About these data: all values are estimated by a machine-learned model of the named method and are neither calculated nor measured. Some random noise has been added.

The segregation energy per atom (most stable interface position minus a position inside the semiconductor) for a single Mn interstitial at the junction of a-Ta0.9Nb0.1O2.5 and Si(001) (remark: an idealized interface; a learned potential made the glass), according to estimated r2SCAN, is 0.0 eV.
Estimated r2SCAN | substitutional Al on the Si site placed at the Na (bcc)-on-Si(110) interface (remark: an idealized interface) | segregation energy (minimum dopant energy over interface sites minus its energy within the semiconductor) | -0.45 eV
For the interface segregation energy (referenced to the dopant inside the semiconductor, negative if the best interface site attracts it) of one Al atom in an interstitial position at an interface site in the La/Ge(110) stack (remark: an idealized interface), estimated r2SCAN yields about -3.3 eV.
Turning to a single Ta interstitial where Re meets Ge(110) (remark: an idealized interface), the estimated r2SCAN segregation energy per atom (most stable interface position minus a position inside the semiconductor) amounts to about -3.1 eV.
The estimated r2SCAN prediction for the segregation energy (final minus initial energy as the dopant leaves the semiconductor interior for the best interface site) of the TaIr3 (relaxed from COD 1538001)/Si(110) heterointerface hosting the As_Si substitutional defect (remark: an idealized interface) is -0.80 eV.
[estimated r2SCAN] The interface segregation energy for interstitial Au at the boundary between SiGe(110) and a film of V3Ge (relaxed from COD 1538974) (remark: an idealized interface) is about -3.0 eV.
The predicted dopant segregation energy for Te substituting for Si at the buried interface of BaSi6 (relaxed from COD 8103027)-covered Si(001) (remark: an idealized interface), using estimated r2SCAN, is -2.8 eV.
Result for Bi at a site normally held by Si at the Si(001) face beneath a layer of Sc2Pt (remark: an idealized interface), estimated r2SCAN level, segregation energy (final minus initial energy as the dopant leaves the semiconductor interior for the best interface site): -1.2 eV.
In the case of Ca5Ge3 on SiGe(110) with substitutional Se on the Si site at the interface (remark: an idealized interface), the segregation energy (energy change on moving the dopant from inside the semiconductor to its most stable interface site) from estimated r2SCAN is -2.0 eV.
For the energy of segregation (dopant at the optimal interface site minus dopant in the semiconductor) of vanadium at an interstitial site in the interfacial region of ScRh3/Si(110) (remark: an idealized interface), estimated r2SCAN yields -2.3 eV.
Checked the estimated r2SCAN segregation energy per atom (most stable interface position minus a position inside the semiconductor) for an extra Ni atom between lattice sites at the SiGe(110) face beneath a layer of NiSi2 (remark: an idealized interface) and got -0.7 eV.
This section concerns substitutional Ga on the Ge site at the interface between RuO2 and Ge(001) (remark: an idealized interface), whose energy of segregation (dopant at the optimal interface site minus dopant in the semiconductor) in estimated r2SCAN is -0.7 eV.
Property: best-site segregation energy; system: one Pt atom in an interstitial position at an interface site in the MoAl5/Si(111) stack (remark: an idealized interface); estimated r2SCAN value: -2.6 eV.
The table lists the estimated r2SCAN dopant segregation energy (positive if the dopant prefers the semiconductor interior to every interface site) for WSi2 on SiGe(001) with an interstitial Fe atom at the interface (remark: an idealized interface) as -1.9 eV.
For the segregation energy (best interface site versus semiconductor bulk, negative values favour pile-up) of an extra C atom between lattice sites at the interface of Si(110) with an overlayer of Ta3Au (remark: an idealized interface), estimated r2SCAN yields about -3.7 eV.
